# Predictions of a model fitted to DFT for real and hypothetical materials (not simulated directly)

* monoclinic Hf2ScTi3Au18 (Pm): ML-DFT (r2SCAN) plasma frequency 2.96 eV
* tetragonal Ca4Pd3Bi8 (P-4m2): ML-r²SCAN+rVV10 plasma frequency 4.61 eV
* orthorhombic Mg3Sc6Co2Sn6Pt (Cmmm): ML-DFT (r2SCAN) plasma frequency 2.06 eV
* tetragonal Zr2TiAgN (P4/mmm): ML-DFT (r2SCAN) plasma frequency 3.02 eV
* orthorhombic Ti3CoAl5 (Amm2): ML-DFT (r2SCAN) plasma frequency 2.25 eV
* monoclinic W3Rh8 (C2/m): ML-DFT (r2SCAN) plasma frequency 4.19 eV
* tetragonal Sc4C2ON (I-4m2): ML-DFT (r2SCAN) plasma frequency 3.65 eV
* WMn2Rh (I-4m2): ML-DFT (r2SCAN) plasma frequency 3.62 eV